# Learned estimates of DFT results (not first-principles results)

| Crystal | Symmetry | Case | Method | Electron effective mass [mₑ] |
|---|---|---|---|---|
| Be2SrCs2Cl8 | R-3m, No. 166 | - | ML-DFT (r2SCAN) | 0.46 |
| YGe2TaO8 | I-4m2, No. 119 | - | ML-DFT (r2SCAN) | 1.68 |
| NaBr2Cl | Pnma, No. 62 | - | ML-r2SCAN+rVV10 | 1.71 |
| CuCrZrS4 | Pnma | - | ML-DFT (r2SCAN) | 0.99 |
| CsHgTaCl6 | C2/m | - | ML-r2SCAN+rVV10 | 3.8 |
| Mg4Ca6Sr5Se15 | P2_1/m, No. 11 | - | ML-HSE06 with spin-orbit coupling where it matters, over all directions | 0.48 |
| Ga2Bi2Cs2O7 | P-3m1, No. 164 | - | ML-DFT (r2SCAN) | 0.86 |
| ScGe3N5 | P6_3/m, No. 176 | carriers: electrons | ML-HSE06 with spin-orbit coupling where it matters, over all directions | 0.39 |
| Fr6Br2ClF3 | P4/nmm, No. 129 | - | ML-r2SCAN+rVV10 | 0.37 |
| CoAl2I4 | P-42m, No. 111 | - | ML-r2SCAN+rVV10 | 4.2 |
| P20H14N4 | P-1, No. 2 | - | ML-r2SCAN+rVV10 | 1.73 |
| RaB2O4 | Pbcn, No. 60 | - | ML-DFT (r2SCAN) | 0.48 |